Surrogate-model predictions

Ru (10-11) on a Nb3Ge (100) substrate
functional: ML-estimated r²SCAN+rVV10
ideal work of separation: 5.09 J/m^2

Fm-3m YN(100) on Pm-3m KMgF3(100)
functional: ML-estimated r²SCAN+rVV10
ideal work of separation: 0.73 J/m^2

MoSi2 (110) on a MoO3 (100) substrate
functional: ML-estimated r²SCAN+rVV10
remark: this method failed a lab check: work of separation
ideal work of separation: 1.54 J/m^2

HoRh (110) on a NiTe2 (0001) substrate
functional: ML-estimated r²SCAN+rVV10
ideal work of separation: 2.04 J/m^2

Ce(001) on B-ended TiB2(0001) (aluminium diboride structure)
functional: ML-estimated r²SCAN+rVV10
remark: this method has passed no lab check, and failed one on pairs that react
ideal work of separation: 5.1 J/m^2

Mo3Ga (100) on a β-W (100) substrate
functional: ML-estimated r²SCAN+rVV10
ideal work of separation: 6.44 J/m^2

Pt2Ge (10-10) on a HoS (100) substrate
functional: ML-estimated r²SCAN+rVV10
ideal work of separation: 2.15 J/m^2

Cmcm Pd3Te2(110) on C2/m Ni3Sn4(100)
functional: ML-estimated r²SCAN+rVV10
ideal work of separation: 2.49 J/m^2

Nb (110) on a K2MgH4 (001) substrate
functional: ML-estimated r²SCAN+rVV10
remark: this method failed a lab check: work of separation
ideal work of separation: 0.55 J/m^2

Mo3Ga (110) on an AgGaTe2 (110) substrate
functional: ML-estimated r²SCAN+rVV10
remark: this method failed a lab check: work of separation
ideal work of separation: 2.79 J/m^2

VIr3 (100) on a Cu2CdSnS4 (001) substrate
functional: ML-estimated r²SCAN+rVV10
remark: this method failed a lab check: work of separation
ideal work of separation: 2.98 J/m^2

Pd (110) on a Cr2AlC (0001) substrate
functional: ML-estimated r²SCAN+rVV10
ideal work of separation: 4.99 J/m^2